Output of a DFT surrogate for possibly hypothetical materials

formula, symmetry, method, result
La12RuIr6, R-3, ML-r²SCAN, wavelength (dip in reflectance) 526 nm
Al1 Au1 Pd6, No. 123, ML-r²SCAN, rms Fermi velocity 4.16 ×10⁵ m/s